Estimates, from a fitted model

Columns: ML-estimated direct gap [electron volts]; ML-estimated bulk modulus B [gigapascals]; ML-estimated Knoop hardness [HV]
Cs₃CdH₃Se₃S | 3.25 15 90
orthorhombic Ge₀.₁₈Sn₀.₈₂S [Pnma, orthorhombic] | 1.34 35 90
Ba₃.₉₆Sr₀.₀₄O₃ | 1.10 38 230
Cd₀.₇₂Zn₀.₂₈O | 2.12 140 400
Sn₀.₉₆In₀.₀₄S | 1.26 33 72
AlGaFe | 0.78 120 575
Sn₀.₈₉In₀.₁₁S | 1.30 34 90
ZnDyCuSe₃ | 1.99 53 230
CrSb₀.₆Sc₀.₄Se₃ | 0.99 51 250
Ti₄CaNi₃O₁₂ | 2.86 210 1100
EuIn₆N₉ | 1.40 150 1000
ZnAl₀.₇₇Ga₁.₂₃O₄ | 5.60 200 1300
Eu3TaO7 | 2.41 140 900
NbPO | 1.25 220 1300
MgIn₁₂Si₃SeO₁₆ | 2.73 90 638
TiAsIr | 2.07 180 742
Cs₂CuC₂ | 2.97 21 210
LiP0.9V0.1N2 | 3.74 120 1400
Ge0.39Sn0.61S | 1.38 38 100
Rb2AgBiBr6 | 2.64 23 67
Bi₂As₄Se₆S₃ | 1.10 33 80
Mg₃Ga₆Co₂Te₆S₈ | 1.68 45 290
Cs₂AgBiBr₂.₈₃Cl₃.₁₇ | 2.99 26 79
CeTlTe₂ | 0.93 31 130
Ag2SbI5 | 1.84 16 67
Cu2CdBaSe4 | 1.33 47 160
Sn₀.₆₅In₀.₃₅S | 1.45 39 100
Cd₀.₄₇Zn₀.₅₃O | 2.40 130 410
Ag6SiSe5 | 1.36 46 110
Cs₂AgCr(IBr₂)₂ | 1.59 19 100
Mg₅P₃ClO₁₂ | 7.60 100 531
DySrNiSe3 | 1.67 54 250